Compound & Symmetry & Functional & Distance to the next valence band [eV] \\
\hline
K₂SBr₄ & #139 & ML-r2SCAN+rVV10 & 0.738 \\
ZnSrBaF₆ & #74 & ML-DFT-r2SCAN & 0.412 \\
Ag₂Cd₄CaSr₃As₆ & #2 & ML-r2SCAN+rVV10 & 0.052 \\
LiAsSe2 & P21/c & ML-r2SCAN+rVV10 & 0.083 \\